Estimates, from a fitted model

Columns: ML-estimated band gap [electronvolts]; ML-estimated bulk modulus B [GPa]
ZnRbO is 2.24, 32.3
DyKSe2 (R-3m) is 3.10, 39.9
Cs2H8FeCl5O4 is 3.10, 15.9
SrHgO3 (Pnma) is 2.22, 71
CdCsCO3F is 4.98, 58
SbCF (P4/nmm) is 2.47, 14.8
Cu2CdGeTeS3 is 1.68, 68
Sr0.99Ca0.01TiGeO5 is 3.49, 108
CdNb4O10 is 3.03, 183
K3NaGe3Se8 is 2.29, 16.9
SmGa3S6 is 2.65, 56
Eu2Si4NiO12 is 3.34, 112
SrSc2O4 is 5.49, 151
CsHoSe2 is 3.05, 39.5
GaSi2AgSe6 is 2.46, 36.9
Ga1.9Pb0.1O3 is 4.64, 184